Machine-learning estimates, not calculations

CrB-type TaB(001) on a tetragonal CuGaTe2(103) substrate
functional: ML-estimated r2SCAN+rVV10
remark: this method failed a lab check: work of separation
work of separation: 2.24 J/m²

orthorhombic CaTi2O4(001) on a tetragonal ZrO2(100) substrate
functional: ML-estimated r2SCAN+rVV10
remark: this method failed a lab check: work of separation
work of separation: 1.75 J/m²

fcc Cu(110) on a hexagonal VP(10-10) substrate
functional: ML-estimated r2SCAN+rVV10
work of separation: 2.49 J/m²

Fm-3m ZrC(100) on P-3m1 ZrSe2(0001)
functional: ML-estimated r2SCAN+rVV10
remark: this method failed a lab check: work of separation
work of separation: 0.72 J/m²

P21/m TiS3(001) on R-3m CdCl2(0001)
functional: ML-estimated r2SCAN+rVV10
work of separation: 0.26 J/m²

hexagonal MgTe(10-10) on a cubic PbSe(111) substrate
functional: ML-estimated r2SCAN+rVV10
work of separation: 0.66 J/m²

MAX-phase Zr2InN(10-10) on a hexagonal La(0001) substrate
functional: ML-estimated r2SCAN+rVV10
work of separation: 1.76 J/m²

cubic ZrMo2(110) on a cubic La2Hf2O7(110) substrate
functional: ML-estimated r2SCAN+rVV10
remark: this method failed a lab check: work of separation
work of separation: 1.45 J/m²

rutile IrO2(100) on a tetragonal CuAu(110) substrate
functional: ML-estimated r2SCAN+rVV10
work of separation: 2.07 J/m²

hexagonal Sc5Si3(10-10) on a rhombohedral FeBO3(10-11) substrate
functional: ML-estimated r2SCAN+rVV10
remark: this method failed a lab check: work of separation
work of separation: 2.97 J/m²

rhombohedral KErS2(10-11) on a trigonal SrMg2As2(0001) substrate
functional: ML-estimated r2SCAN+rVV10
work of separation: 0.52 J/m²

CsCl-type YbIn(100) on a tetragonal BiOF(001) substrate
functional: ML-estimated r2SCAN+rVV10
remark: this method failed a lab check: work of separation
work of separation: 1.34 J/m²